# Properties predicted by machine learning for real and hypothetical materials (not first-principles results)

ML-r2SCAN0 run on Cs₆O₃Te₂ (P2₁/m) finished: electronic permittivity = 3.28
ML-DFT (r2SCAN) run on BaHfN₂ (P4/nmm) finished: predicted band gap = 1.63 eV
ML-DFT (r2SCAN) run on Ag₂HfIrO₅ (Pm) finished: bulk modulus = 138 GPa
ML-RPBE run on BeSnAs₂(1 0 5) surface (I-42d) finished: adsorption energy of N by RPBE = 0.67 eV
ML-r2SCAN+rVV10 run on melt-quenched amorphous Ta₁₇.₄Zr₄.₉Ti₄.₃Hf₄O₆₉.₆ (remark: a learned potential made the glass) finished: formation energy = -3.24 eV/atom
ML-DFT (r2SCAN) run on Pr2Pd21P6 (Fm-3m) finished: bulk modulus = 165 GPa
ML-DFT (r2SCAN) run on Cs₄Cd₃Ni₃Te₄S₄ (P-1) finished: predicted band gap = 0.69 eV
ML-DFT (r2SCAN) run on MgPd₃Au₃ (P6₃/m) finished: predicted band gap = 0.00 eV
ML-DFT (r2SCAN) run on ZnFe₂S₄ (Fd-3m) finished: phonon-limited resistivity at 300 K = 83 μΩ cm
ML-r2SCAN+rVV10 run on film of ZrSi₂(010) on CaTe(100) (remark: this method failed a lab check) finished: work of separation = 1.00 J/m²
ML-HSEsol run on Zn₂₇SeS₂₆ (F-43m) finished: formation energy = -0.97 eV/atom
ML-DFT (r2SCAN) run on Ga4Ge2TeSe7 (P63/mmc) finished: mean electron effective mass = 0.32 m_e
ML-RPBE run on MoNiAs₂(30-31) surface (P6₃/mmc) finished: adsorption energy of O by RPBE = -0.03 eV
ML-r2SCAN+rVV10 with HSE06 band edges run on Os(0001) on MgWO4(010) (wolframite structure) finished: electron barrier = 0.76 eV
ML-r2SCAN with HSE06's shift run on melt-quenched amorphous Hf–Zr–O–N (30.4 at.% Hf, 4.1 at.% Zr, 58.3 at.% O and 7.2 at.% N) (remark: a learned potential made the glass; this method failed a lab check) finished: predicted Tauc gap = 4.21 eV
ML-G0W0 with spin-orbit coupling run on AlMgO₃ (P-3) finished: predicted band gap = 7.38 eV